Surrogate-model predictions

estimated r²SCAN+rVV10 run on Ti3SiC2 (0001)/LaZn (100) stack finished: work of separation = 3.13 J/m²
estimated r²SCAN+rVV10 run on ThRh3 (100)/Lu (10-10) stack finished: work of separation = 5.39 J/m²